formula  theory  specific mass [g/cm3]
Sb0.09S0.91 glass  an ML model of a learned potential  2.4
amorphous Si47Y36La9Mg8 oxide  an ML model of a learned potential  3.9
amorphous Mg51Si49 oxynitride with 21% N  an ML model of a learned potential  2.8
Mg0.4Si0.32Ti0.28O1.6 glass  an ML model of a learned potential  3.1
Si0.15As0.1Te0.75 glass  an ML model of a learned potential  5.0
amorphous Si9Ge7Se66Te18  an ML model of a learned potential  4.2
Si0.79Ta0.18Sr0.03O2.06 glass  an ML model of a learned potential  3.2
Ge0.47Se0.19S0.34 glass  an ML model of a learned potential  3.9